Crystal, Space group, System, Theory, Remark, Result
a-HfO2-Ta2O5-ZrO2 (molar ratio 75:8.7:16.3), -, -, ML-r2SCAN+rVV10, a learned potential made the glass, elastic modulus (E) 141 GPa
cubic Co2 Ta1 Zn1, Fm-3m, (3 3 1)-oriented surface, ML-DFT (r2SCAN), -, E_vac − E_F 4.37 eV
orthorhombic Ba1 Cu6 Ge2 S8, Pbcm, Ni(Ge) center, ML-r2SCAN with HSE06 band edges, further charges may be stable, acceptor ionization energy (0/1-) 0.72 eV
C18H34B2FeN2, P-1, -, ML-r2SCAN+rVV10, -, conduction-band effective mass 11.0 m_0
rhombohedral Cu1 In2 O4 W1, R3, (11-20)-oriented surface, ML-DFT (r2SCAN), -, E_vac − E_F 4.12 eV
F-43m GaSb(110) on Pnnm FeSe2(101), -, -, ML-r2SCAN+rVV10 with HSE06 band edges, -, ΔE_v (GaSb relative to FeSe2) 0.64 eV
Zr3Ga2 on Ga2AsP(001), -, -, ML-DFT (r2SCAN), -, specific interfacial energy -0.28 J/m²
tungsten (110)/aluminum nitride (11−20), -, -, ML-r2SCAN+rVV10, this method failed a lab check, interfacial work of separation 2.67 J/m²